Hg$_{6}$TeSeF$_{8}$ in R$\bar{3}$m, (10$\bar{1}$4) surface
functional: ML-r2SCAN
ionization potential (IP): 6.12 eV

rhombohedral RbYS$_{2}$(11$\bar{2}$0) covered by rhombohedral MgTiO$_{3}$(0001), fit 2
functional: ML-r2SCAN+rVV10 with HSE06 band edges
valence-band edge of the film above that of the substrate: -2.29 eV

Mo$_{3}$Ga$_{8}$ in C2/m, Ga_Mo–Mo_Ga double antisite, charge: 0
functional: ML-r2SCAN
formation energy of a close antisite pair: 2.97 eV

Mg$_{2}$CdBi$_{2}$ in P$\bar{3}$m1
functional: ML-r2SCAN+rVV10
predicted electronic band gap: 0.00 eV

Ga$_{0.75}$In$_{0.25}$P–Ga$_{0.4375}$Al$_{0.5625}$P heterointerface on a (110) GaAs substrate
functional: ML-HSE06+SOC
remark: this method failed a lab check
valence-band edge of the first layer above that of the second layer: 0.25 eV

Ba2YMg2F11 in P-1
functional: ML-r2SCAN+U
electron effective mass m*: 0.57 m_e

SrMgCu in P$\bar{6}$2m, (30$\bar{3}$2) surface
functional: ML-r2SCAN
workfunction: 2.79 eV

Ti$_{3}$SiC$_{2}$ deposited on ZnO(0001)
functional: ML-r2SCAN
energy per unit interface area: -4.42 J/m^2

ZrInIr in Imma
functional: ML-r2SCAN
compression modulus: 163 GPa

I-42d CuInSe2(110) on Fddd RuAl2(001)
functional: ML-r2SCAN+rVV10 with HSE06 band edges
valence-band edge of the film above that of the substrate: -1.02 eV

ORh$_{4}$Be$_{3}$ in P4/mmm
functional: ML-r2SCAN
compression modulus: 232 GPa

trigonal Ge$_{2}$As$_{2}$Te$_{5}$(0001) with a face-centered cubic Al(111) overlayer
functional: ML-r2SCAN+rVV10
remark: this method failed a lab check
interfacial work of separation: 0.57 J/m^2

AgGa(CO$_{3}$)$_{2}$ in P$\bar{1}$
functional: ML-r2SCAN+U and HSE06
ε(0): 8.4

AlLaYON glass (18.3 at.% Al, 15.9 at.% La, 6.5 at.% Y, 55.7 at.% O and 3.6 at.% N)
functional: ML-HSE06
remark: a learned potential made the glass
predicted bandgap energy with band tails included: 4.45 eV

Hf4Rh12P in Im-3m
functional: ML-r2SCAN
shear elastic modulus: 98 GPa

carborundum (SiC) in P$\bar{6}$m2, Al atom occupying a C lattice site
functional: ML-r2SCAN with HSE06 band edges
remark: further charges may be stable
(0/-1) charge transition level above the VBM: 1.84 eV

Y$_{2}$P$_{4}$O$_{13}$ in C2/c, P vacancy
functional: ML-r2SCAN with HSE06 band edges
remark: further charges may be stable
(+1/0) charge transition level above the VBM: 2.30 eV

Sm(TiO$_{3}$)Cl in Pnma, neutral Sm vacancy, samarium-rich environment
functional: ML-r2SCAN
defect formation energy: 14.07 eV

ZrAl$_{3}$ deposited on InP(001)
functional: ML-r2SCAN
energy per unit interface area: 0.64 J/m^2

Pt(001) on TiO2-terminated BaTiO$_{3}$(001)
functional: ML-r2SCAN+rVV10 with HSE06 band edges
n-type barrier height: 0.52 eV

CdSnAsP in I2$_{1}$2$_{1}$2$_{1}$, H interstitial
functional: an ML model of the study of a defect (r2SCAN+rVV10, against HSE06's band edges)
remark: further charges may be stable
E$_{form}$ (mid-gap Fermi level, growth conditions favoring the defect): 1.07 eV

Pd$_{2}$NbGa$_{2}$ in P4/mbm
functional: ML-r2SCAN
formation energy from the elements: -0.48 eV per atom

KNaTlBi in P4/nmm, (001) surface
functional: ML-r2SCAN+rVV10
ionization potential (IP): 2.58 eV

Rb$_{2}$RuAs$_{2}$ in Fd$\bar{3}$m, (111) surface
functional: ML-r2SCAN
adsorption energy E$_{ads}$ of S at the r2SCAN level: -1.67 eV